Estimates for ideal, clean interfaces

| crystal | functional | remark | ideal work of separation [J/m^2] |
|---|---|---|---|
| NbAs(101)/Rh(111) stack | estimated r²SCAN+rVV10 | - | 4.09 |
| PdTe(10-10)/AlGaAs<sub>2</sub>(100) [zincblende (110)] stack | estimated r²SCAN+rVV10 | this method failed a lab check: work of separation | 1.03 |